InYb$_2$Ge$_2$ [P4/mbm]; ML-r2SCAN+rVV10; formation energy -0.7 eV atom⁻¹
Cu$_2$Sc$_2$Si$_3$ [Cmcm]; ML-r2SCAN; ω$_p$ 2.6 eV
ML PtS$_2$/Au(100); ML-r2SCAN+rVV10; W$_{ad}$ (unrelaxed) 0.9 J/m^2
BeMn$_3$MgLu$_2$O$_8$ [P4$_2$/ncm], at 300 kelvin; ML-r2SCAN+U; k$_L$ (no isotope scattering) 6 W/m-K